- β-Al0.25In0.25Ga1.5O3/β-AlGaO3 heterojunction, (−201) orientation, at the in-plane lattice constant of β-Ga2Se3: an ML model of a dielectric-dependent hybrid with spin–orbit coupling (remark: this method failed a lab check) VBO (β-Al0.25In0.25Ga1.5O3 − β-AlGaO3) 0.19 eV
- β-(AlxGa1−x)2O3 (x = 0.75)/β-Al1.25In0.5Ga0.25O3 heterojunction, (001) orientation, at the in-plane lattice constant of β-Al0.5Ga1.5O3: an ML model of a dielectric-dependent hybrid with spin–orbit coupling (remark: this method failed a lab check) VBO (β-Al1.5Ga0.5O3 − β-Al1.25In0.5Ga0.25O3) -0.29 eV
- β-Al0.5In0.25Ga1.25O3/β-Al1.25In0.5Ga0.25O3 on β-In0.5Sc1.5O3(001): an ML model of a dielectric-dependent hybrid with spin–orbit coupling (remark: this method failed a lab check) VBO (β-Al0.5In0.25Ga1.25O3 − β-Al1.25In0.5Ga0.25O3) 0.27 eV
- SrHfO3/KTa0.25Nb0.75O3 on PrScO3(001): an ML model of a dielectric-dependent hybrid with spin–orbit coupling (remark: this method failed a lab check) VBO (SrHfO3 − KTa0.25Nb0.75O3) -0.50 eV
- KTaxNb1−xO3 (x = 0.5)/KNbO3 heterojunction, (001) orientation, at the in-plane lattice constant of Ba0.5Ca0.5TiO3: an ML model of a dielectric-dependent hybrid with spin–orbit coupling (remark: this method failed a lab check) VBO (KTa0.5Nb0.5O3 − KNbO3) -0.11 eV
- β-Al0.75In0.25GaO3/β-Al0.5Ga1.5O3 on β-AlIn0.25Ga0.75O3(−201): an ML model of a dielectric-dependent hybrid with spin–orbit coupling (remark: this method failed a lab check) VBO (β-Al0.75In0.25GaO3 − β-Al0.5Ga1.5O3) 0.09 eV
- β-Al0.75In0.5Ga0.75O3/β-(AlxGa1−x)2O3 (x = 0.375) heterojunction, (001) orientation, at the in-plane lattice constant of β-AlGaO3: an ML model of a dielectric-dependent hybrid with spin–orbit coupling (remark: this method failed a lab check) VBO (β-Al0.75In0.5Ga0.75O3 − β-Al0.75Ga1.25O3) 0.28 eV
- BaSnxTi1−xO3 (x = 0.25)/AgTaO3 heterojunction, (001) orientation, at the in-plane lattice constant of PrScO3: an ML model of a dielectric-dependent hybrid with spin–orbit coupling (remark: this method failed a lab check) VBO (BaSn0.25Ti0.75O3 − AgTaO3) -0.55 eV
- BaxCa1−xZrO3 (x = 0.5)/LaxBi1−xInO3 (x = 0.5) heterojunction, (001) orientation, at the in-plane lattice constant of SrSnO3: an ML model of a dielectric-dependent hybrid with spin–orbit coupling (remark: this method failed a lab check) VBO (Ba0.5Ca0.5ZrO3 − La0.5Bi0.5InO3) -1.24 eV
- SrSnxTi1−xO3 (x = 0.25)/BaTiO3 heterojunction, (001) orientation, at the in-plane lattice constant of Ba0.5Sr0.5Zr0.75Sn0.25O3: an ML model of a dielectric-dependent hybrid with spin–orbit coupling (remark: this method failed a lab check) VBO (SrSn0.25Ti0.75O3 − BaTiO3) -0.17 eV
- CaSnxTi1−xO3 (x = 0.75)/CaSnO3 heterojunction, (001) orientation, at the in-plane lattice constant of La0.5Y0.5ScO3: an ML model of a dielectric-dependent hybrid with spin–orbit coupling (remark: this method failed a lab check) VBO (CaSn0.75Ti0.25O3 − CaSnO3) 0.27 eV
- SrHfO3/KTaO3 heterojunction, (001) orientation, at the in-plane lattice constant of LaAl0.25Sc0.75O3: an ML model of a dielectric-dependent hybrid with spin–orbit coupling (remark: this method failed a lab check) VBO (SrHfO3 − KTaO3) -0.26 eV
- SrZr0.25Sn0.75O3/BiAlO3 on CaZr0.5Ge0.5O3(001): an ML model of a dielectric-dependent hybrid with spin–orbit coupling (remark: this method failed a lab check) VBO (SrZr0.25Sn0.75O3 − BiAlO3) -1.27 eV
- SrZrO3/KTaO3 on La0.5Y0.5Al0.25Lu0.75O3(001): an ML model of a dielectric-dependent hybrid with spin–orbit coupling (remark: this method failed a lab check) VBO (SrZrO3 − KTaO3) -0.36 eV
- AgNbO3/KNbO3 heterojunction, (001) orientation, at the in-plane lattice constant of Ba0.5Sr0.5Zr0.75Sn0.25O3: an ML model of a dielectric-dependent hybrid with spin–orbit coupling (remark: this method failed a lab check) VBO (AgNbO3 − KNbO3) 0.40 eV
- β-Al0.25In0.25Ga1.5O3/β-Al1.5In0.25Ga0.25O3 heterojunction, (−201) orientation, at the in-plane lattice constant of β-Al0.25In0.25Ga1.5O3: an ML model of a dielectric-dependent hybrid with spin–orbit coupling (remark: this method failed a lab check) VBO (β-Al0.25In0.25Ga1.5O3 − β-Al1.5In0.25Ga0.25O3) 0.31 eV
- YScO3/AgTaO3 heterojunction, (001) orientation, at the in-plane lattice constant of KTaO3: an ML model of a dielectric-dependent hybrid with spin–orbit coupling (remark: this method failed a lab check) VBO (YScO3 − AgTaO3) -0.64 eV
- AgNbO3/LaxBi1−xLuO3 (x = 0.5) heterojunction, (001) orientation, at the in-plane lattice constant of LaSc0.25In0.75O3: an ML model of a dielectric-dependent hybrid with spin–orbit coupling (remark: this method failed a lab check) VBO (AgNbO3 − La0.5Bi0.5LuO3) -0.13 eV
- KxAg1−xTaO3 (x = 0.5)/NaTaO3 heterojunction, (001) orientation, at the in-plane lattice constant of K0.5Ag0.5SbO3: an ML model of a dielectric-dependent hybrid with spin–orbit coupling (remark: this method failed a lab check) VBO (K0.5Ag0.5TaO3 − NaTaO3) 0.39 eV
- PbHfO3/Ba0.5Pb0.5Zr0.75Ti0.25O3 on KNbO3(001): an ML model of a dielectric-dependent hybrid with spin–orbit coupling (remark: this method failed a lab check) VBO (PbHfO3 − Ba0.5Pb0.5Zr0.75Ti0.25O3) 0.06 eV
- β-AlInxGa1−xO3 (x = 0.5)/β-Al1.25In0.5Ga0.25O3 heterojunction, (010) orientation, at the in-plane lattice constant of β-Al1.25Ga0.75O3: an ML model of a dielectric-dependent hybrid with spin–orbit coupling (remark: this method failed a lab check) VBO (β-AlIn0.5Ga0.5O3 − β-Al1.25In0.5Ga0.25O3) 0.11 eV
- β-Al1.5Sc0.5O3/β-Al0.75In0.5Ga0.75O3 on β-Al0.25Ga1.75O3(010): an ML model of a dielectric-dependent hybrid with spin–orbit coupling (remark: this method failed a lab check) VBO (β-Al1.5Sc0.5O3 − β-Al0.75In0.5Ga0.75O3) -0.17 eV
- AgSbO3/LaScO3 heterojunction, (001) orientation, at the in-plane lattice constant of Ba0.5Sr0.5TiO3: an ML model of a dielectric-dependent hybrid with spin–orbit coupling (remark: this method failed a lab check) VBO (AgSbO3 − LaScO3) 0.55 eV
- β-Ga2O3/β-(AlxGa1−x)2O3 (x = 0.75) heterojunction, (010) orientation, at the in-plane lattice constant of β-Ga2O3: an ML model of a dielectric-dependent hybrid with spin–orbit coupling (remark: this method failed a lab check) VBO (β-Ga2O3 − β-Al1.5Ga0.5O3) 0.13 eV
- LaScxIn1−xO3 (x = 0.5)/BaSnO3 heterojunction, (001) orientation, at the in-plane lattice constant of PbZr0.5Hf0.5O3: an ML model of a dielectric-dependent hybrid with spin–orbit coupling (remark: this method failed a lab check) VBO (LaSc0.5In0.5O3 − BaSnO3) 0.54 eV
- β-AlIn0.25Ga0.75O3/β-AlGaO3 on β-Ga2O3(001): an ML model of a dielectric-dependent hybrid with spin–orbit coupling (remark: this method failed a lab check) VBO (β-AlIn0.25Ga0.75O3 − β-AlGaO3) -0.03 eV
- β-Al0.75In0.5Ga0.75O3/β-(AlxGa1−x)2O3 (x = 0.75) heterojunction, (010) orientation, at the in-plane lattice constant of β-Ga2O3: an ML model of a dielectric-dependent hybrid with spin–orbit coupling (remark: this method failed a lab check) VBO (β-Al0.75In0.5Ga0.75O3 − β-Al1.5Ga0.5O3) 0.18 eV
- NaTaO3/BaxPb1−xTiO3 (x = 0.5) heterojunction, (001) orientation, at the in-plane lattice constant of CaTiO3: an ML model of a dielectric-dependent hybrid with spin–orbit coupling (remark: this method failed a lab check) VBO (NaTaO3 − Ba0.5Pb0.5TiO3) -1.67 eV
- Ca0.5Pb0.5Zr0.5Hf0.5O3/LaAlxY1−xO3 (x = 0.75) heterojunction, (001) orientation, at the in-plane lattice constant of NaSbO3: an ML model of a dielectric-dependent hybrid with spin–orbit coupling (remark: this method failed a lab check) VBO (Ca0.5Pb0.5Zr0.5Hf0.5O3 − LaAl0.75Y0.25O3) 1.18 eV
- SrxCa1−xHfO3 (x = 0.5)/LaAlxSc1−xO3 (x = 0.25) heterojunction, (001) orientation, at the in-plane lattice constant of SrTiO3: an ML model of a dielectric-dependent hybrid with spin–orbit coupling (remark: this method failed a lab check) VBO (Sr0.5Ca0.5HfO3 − LaAl0.25Sc0.75O3) -0.54 eV
- β-Al0.5In0.25Ga1.25O3/β-(InxGa1−x)2O3 (x = 0.25) heterojunction, (010) orientation, at the in-plane lattice constant of β-AlIn0.5Ga0.5O3: an ML model of a dielectric-dependent hybrid with spin–orbit coupling (remark: this method failed a lab check) VBO (β-Al0.5In0.25Ga1.25O3 − β-In0.5Ga1.5O3) 0.06 eV
- Ca0.5Pb0.5Zr0.25Hf0.75O3/La0.5Bi0.5Sc0.5Lu0.5O3 on BaZrO3(001): an ML model of a dielectric-dependent hybrid with spin–orbit coupling (remark: this method failed a lab check) VBO (Ca0.5Pb0.5Zr0.25Hf0.75O3 − La0.5Bi0.5Sc0.5Lu0.5O3) 0.18 eV